C18H12Br2O4N2 (No. 2)
functional: ML-HSE06
predicted SOC-corrected band gap: 3.47 eV

CrLaO6Se (No. 9)
functional: ML-r²SCAN
predicted SOC-corrected band gap: 1.87 eV

Ti2Cu2AuSb (R3m)
functional: ML-r²SCAN
predicted SOC-corrected band gap: 0.11 eV

AlDyO6ScY (No. 2)
functional: ML-HSE06
remark: 4f levels left out
predicted SOC-corrected band gap: 6.61 eV

CsCr5Se8 (C2/m)
functional: ML-r2SCANh
predicted SOC-corrected band gap: 1.07 eV

Cu6Ti5V (No. 71)
functional: ML-r²SCAN
predicted SOC-corrected band gap: 0.00 eV

Ag31CuSe16 (Amm2)
functional: ML-HSEsol
predicted SOC-corrected band gap: 0.54 eV

ordered LiTa1.2Nb0.8Te6 (No. 8)
functional: ML-r2SCAN+rVV10
predicted SOC-corrected band gap: 0.00 eV